Estimates, from a fitted model

Among its properties, LiO6Rb3Se2 has an ML-estimated thermal conductivity k of 0.0107 W/(cm K).
Among its properties, ZnTeO4 has an ML-estimated highest optical phonon frequency of 780 cm⁻¹.
Among its properties, Co0.995Nd0.005O has an ML-estimated band gap of 2.7 electron-volts.
Among its properties, Fe2Na5Sb3O13 has an ML-estimated band gap of 2.3 electron-volts.
Among its properties, Pd3In5Ce2 has an ML-estimated volume per atom of 21.7 Å³/atom.
Among its properties, Cd0.67Co0.33Te has an ML-estimated band gap of 1.4 electron-volts.
Among its properties, CuCr1.43Ga0.57O4 (Fd-3m) has an ML-estimated lattice constant a of 8.2 angstroms.
Among its properties, Hf0.99Co0.01S2 has an ML-estimated band gap of 1.9 electron-volts.